Machine-learning estimates, not calculations

When Fm-3m Ag(100) on P213 CoSi(100) is calculated with ML-r2SCAN+rVV10, the interfacial work of separation is 2.22 J m-2. When MoTe2(0001) (P63/mmc) covered by YB4(100) (P4/mbm) is calculated with ML-r2SCAN+rVV10 (remark: this method failed a lab check: work of separation), the interfacial work of separation is 0.62 J m-2. When Ba3P14(010) (P21/c) covered by TiN(100) (Fm-3m) is calculated with ML-r2SCAN+rVV10 (remark: this method failed a lab check: work of separation), the interfacial work of separation is 0.59 J m-2. When Pm-3m ScPt(110) on I-4 Zr3Te(110) is calculated with ML-r2SCAN+rVV10, the interfacial work of separation is 3.01 J m-2. When Ni(001)/TaSi2(0001) is calculated with ML-r2SCAN+rVV10 (remark: this method has passed no lab check, and failed one on pairs that react), the interfacial work of separation is 5.15 J m-2. When Ti3AlC(100) (Pm-3m) covered by Cs(100) (Im-3m) is calculated with ML-r2SCAN+rVV10, the interfacial work of separation is 0.63 J m-2. We ran ML-r2SCAN+rVV10 on CuInS2(101) (I-42d) covered by V2C(010) (Pbcn) (remark: this method failed a lab check: work of separation) and found that its interfacial work of separation is 2.66 J m-2. When PtSe2(0001) (P-3m1) covered by Ni2B(101) (I4/mcm) is calculated with ML-r2SCAN+rVV10, the interfacial work of separation is 1.66 J m-2.